Properties predicted by machine learning for known or invented materials:

1. LiF(100)/K2O(111) heterojunction: ML-r2SCAN+rVV10 with HSE06 band edges hole barrier from LiF into K2O -6.34 eV